* SnMgSbAs (space group Cc, #9), tin-on-magnesium antisite: ML-HSE06 (remark: further charges may be stable) charge-state transition level (+/0) referenced to the VBM 0.95 eV
* Fe$_{13}$Al$_{4}$Y$_{3}$La$_{3}$ (space group Pmc2$_{1}$, #26): ML-r²SCAN direction-averaged coefficient of linear thermal expansion (CLTE) at 300 K 11.6 ppm/K
* MgSi$_{5}$C$_{5}$ (space group P3m1, #156), (01$\bar{1}$3) slab: ML-r²SCAN surface energy γ 2.82 J/m²
* Pt$_{2}$Ag$_{4}$Zn$_{12}$Sc$_{3}$ (space group Pnma, #62), (121) slab: ML-r²SCAN vacuum work function 4.14 eV
* Y10Hf3Mg12Ta5 (space group P4/mmm): ML-r²SCAN ΔH$_{f}$ 0.01 eV per atom
* Os2Al (space group P-3m1), (11-20) surface: an ML model of the study of adsorption in HSE06 (starting from r2SCAN's structures) E$_{ads}$ of CO (HSE06) -2.45 eV
* PdCuF5 (space group P-1): ML-r²SCAN CBM effective mass 2.51 m_0
* BeSiAs$_{2}$O$_{8}$ (space group P$\bar{4}$, #81), at T = 300 K: ML-r2SCAN+U κ$_{L}$ (isotopically pure) 9.4 W m-1 K-1
* Zr$_{2}$Sr$_{3}$O$_{7}$ (space group I4/mmm, #139): ML-r²SCAN optical permittivity ε$_{opt}$ 3.99
* amorphous O93H7 at 3.220 g/cm³: ML-r2SCAN+rVV10 (remark: a learned potential made the glass) Young's modulus 334 GPa
* cubic FeCo(110)/orthorhombic BaNb$_{2}$O$_{6}$(001) interface: ML-r2SCAN+rVV10 with HSE06 band edges (remark: this method failed a lab check) n-type Schottky barrier 0.62 eV
* Cu(111) bonded to Sn-ended orthorhombic perovskite-structured CaSnO$_{3}$(010): ML-r2SCAN+rVV10 (remark: this method failed a lab check) work of interfacial separation per unit area 1.64 J/m²
* Mo$_{2}$Sc$_{2}$C$_{3}$ (space group P3$_{1}$21, #152), neutral carbon-site vacancy, C-rich: ML-r²SCAN defect formation energy 1.47 eV
* In0.5Ga0.5As/InAs0.125P0.875 on Zn0.25Cd0.75Se(001): ML-HSE06+SOC (remark: this method failed a lab check) E$_{v}$(first layer) - E$_{v}$(second layer) 0.38 eV
* Ga$_{5}$Nd$_{3}$GeO$_{14}$ (space group P3, #143): ML-r²SCAN electronic part of the relative permittivity at the r²SCAN level 3.80
* a-Pb-P (37 at.% P, balance Pb): ML-r²SCAN (remark: a learned potential made the glass) density 7.66 g cm⁻³